ML-r2SCAN meta-GGA gives Ba₆LuIn₂O (Fm-3m, no. 225) a lowest-energy plasmon of 7.4 eV.